Rough figures, taken from calculations and perturbed at random.

Estimated electron barrier from the bottom layer into the top layer for HfSSe on CdI2 (approximate r2SCAN+rVV10 with HSE06 band edges): about -0.97 eV.
With exchange and correlation described by approximate r2SCAN+rVV10 with HSE06 band edges, the electron barrier from the bottom layer into the top layer for a vertical GeS/MgPSe₃ heterostructure of monolayers is 0.48 eV.
Here the electron barrier from the bottom layer into the top layer for a vertical WSeS/PtTeSe heterostructure of monolayers is given by approximate r2SCAN+rVV10 with HSE06 band edges as 0.5 eV.
Entry for a vertical HfSeS/HfSSe heterostructure of monolayers: approximate r2SCAN+rVV10 with HSE06 band edges electron barrier from the bottom layer into the top layer = about 0.27 eV.
At the approximate r2SCAN+rVV10 with HSE06 band edges level, the electron barrier from the bottom layer into the top layer for MoSTe on phosphorene is 0.5 eV.
The approximate r2SCAN+rVV10 with HSE06 band edges prediction for the electron barrier from the bottom layer into the top layer of a vertical YOBr/BN heterostructure of monolayers is -0.97 eV.
With the approximate r2SCAN+rVV10 with HSE06 band edges functional, the electron barrier from the bottom layer into the top layer for a vertical CaI₂/SnS₂ heterostructure of monolayers works out to about 2.15 eV.
Using approximate r2SCAN+rVV10 with HSE06 band edges, we find that the electron barrier from the bottom layer into the top layer for a vertical In2Se3-tet/HfS₃ heterostructure of monolayers is about 0.55 eV.
Result for a vertical InSe/WSe₂ heterostructure of monolayers, approximate r2SCAN+rVV10 with HSE06 band edges level, electron barrier from the bottom layer into the top layer: -0.28 eV.
We consider LaOBr on phosphorene, for which the approximate r2SCAN+rVV10 with HSE06 band edges electron barrier from the bottom layer into the top layer is about 1.8 eV.
